# A fitted model's guesses for real and hypothetical materials (not simulated directly)

We ran ML-r2SCAN meta-GGA on Ag2GaPd2NiTi2 [#115] and found that its Drude plasma energy ħΩ_p is 3.5 eV. We ran ML-r2SCAN+rVV10 on rhombohedral LaSb5O12 (10-14) on cubic PbSe (110) (remark: this method failed a lab check) and found that its ideal work of separation (W_sep) is 0.7 J m⁻².